Surrogate-model predictions

Pm-3m Ni3Ge(110) on Pbcn V2C(110) by ML-predicted r²SCAN+rVV10 → work of separation 5.75 J/m²
Cmcm Zr₃AlN(001) grown on Pna2₁ BiInO₃(100) by ML-predicted r²SCAN+rVV10 (remark: this method failed a lab check: work of separation) → work of separation 3.91 J/m²
Hf(0001) on MoSi-ended Mo3Si(001) (A15 structure) by ML-predicted r²SCAN+rVV10 (remark: this method has passed no lab check, and failed one on pairs that react) → work of separation 4.2 J/m²
P6₃/mmc Tl(0001) grown on P-31c Ti₆O(10-10) by ML-predicted r²SCAN+rVV10 → work of separation 2.29 J/m²
Ga(010) in contact with CeO₂(111) (fluorite structure) by ML-predicted r²SCAN+rVV10 (remark: this method failed a lab check: a work of adhesion's change between two substrates) → work of separation 1.62 J/m²
P213 PdGa(100) on I4/mmm Ca4Bi2O(001) by ML-predicted r²SCAN+rVV10 (remark: this method failed a lab check: work of separation) → work of separation 1.53 J/m²
Pnma Ni₂Si(101) grown on P6₃/mmc Zr(0001) by ML-predicted r²SCAN+rVV10 → work of separation 4.4 J/m²
P4/nmm SrHCl(001) grown on Fm-3m Mg₂Sn(110) by ML-predicted r²SCAN+rVV10 → work of separation 0.19 J/m²
R-3m PtCoO2(0001) on R-3m Bi(01-12) by ML-predicted r²SCAN+rVV10 → work of separation 3.48 J/m²
I4/mmm In(101) grown on Pnma LaCrO₃(110) by ML-predicted r²SCAN+rVV10 (remark: this method failed a lab check: work of separation) → work of separation 0.99 J/m²
Pna2₁ LiB₃O₅(100) grown on Fd-3m Bi₂Sn₂O₇(110) by ML-predicted r²SCAN+rVV10 → work of separation 0.83 J/m²
P6₃/mmc Nd(0001) grown on F-43m SiC(111)B by ML-predicted r²SCAN+rVV10 (remark: this method failed a lab check: work of separation) → work of separation 3.88 J/m²
Ni(001) in contact with Ni₂Si(100) (Co2Si structure) by ML-predicted r²SCAN+rVV10 (remark: this method has passed no lab check, and failed one on pairs that react) → work of separation 4.35 J/m²
P2/c GdTaO₄(010) grown on R-3m GaGeTe(0001) by ML-predicted r²SCAN+rVV10 → work of separation 0.29 J/m²
P6/mmm SrPd5(10-10) on P-3m1 Ho2O2Se(0001) by ML-predicted r²SCAN+rVV10 (remark: this method failed a lab check: work of separation) → work of separation 1.28 J/m²
P6₂22 NbSi₂(10-10) grown on P6/mmm MgB₂(0001) by ML-predicted r²SCAN+rVV10 → work of separation 4.12 J/m²
Pm-3m ScAl₃(110) grown on Fm-3m VN(100) by ML-predicted r²SCAN+rVV10 → work of separation 2.32 J/m²
Im-3m Ta(100) grown on Im-3m Fe(110) by ML-predicted r²SCAN+rVV10 → work of separation 4.5 J/m²
Pnma Ru₂Si(001) grown on P6₃/mmc Nb₂GaC(0001) by ML-predicted r²SCAN+rVV10 → work of separation 5.15 J/m²
CoAl(110) in contact with Ta-terminated Ta₂N(0001) (ε-Fe2N structure) by ML-predicted r²SCAN+rVV10 (remark: this method has passed no lab check, and failed one on pairs that react) → work of separation 5.04 J/m²
Im-3m Mo(100) on Ibam Ba2ZnSb2(010) by ML-predicted r²SCAN+rVV10 (remark: this method failed a lab check: work of separation) → work of separation 1.58 J/m²
Fm-3m InTe(100) grown on Pm-3m ScPt₃(100) by ML-predicted r²SCAN+rVV10 → work of separation 2.09 J/m²
Cr(110) on Ga2O3(11−20) (corundum structure) by ML-predicted r²SCAN+rVV10 (remark: this method failed a lab check: a work of adhesion's change between two substrates) → work of separation 2.76 J/m²
4H SiC(0001)A on R-3 CaSnF6(01-12) by ML-predicted r²SCAN+rVV10 → work of separation 2.01 J/m²
Pm-3m TiIr₃(110) grown on Cmmm Ta₅B₆(010) by ML-predicted r²SCAN+rVV10 → work of separation 5.83 J/m²
Im-3m Nb(110) grown on C2/c LuNbO₄(110) by ML-predicted r²SCAN+rVV10 (remark: this method failed a lab check: work of separation) → work of separation 1.58 J/m²
P4/nmm CuMnAs(100) grown on P4₂/mnm CoGa₃(001) by ML-predicted r²SCAN+rVV10 → work of separation 2.34 J/m²
La(001) in contact with MoO₂(100) (tugarinovite structure) by ML-predicted r²SCAN+rVV10 (remark: this method has passed no lab check, and failed one on pairs that react) → work of separation 2.86 J/m²
P63/mmc Ti2AlN(0001) on Pnma Ni2Si(001) by ML-predicted r²SCAN+rVV10 → work of separation 4.95 J/m²
Cmcm BaPd(010) grown on P6₃/mmc Lu(0001) by ML-predicted r²SCAN+rVV10 → work of separation 1.69 J/m²
P6₃/mmc Mo₂GaC(0001) grown on P6₃/mmc Ti(10-11) by ML-predicted r²SCAN+rVV10 → work of separation 5.56 J/m²
P-43m Cu₃TaS₄(100) grown on I-42m Cu₂HgGeS₄(001) by ML-predicted r²SCAN+rVV10 → work of separation 0.96 J/m²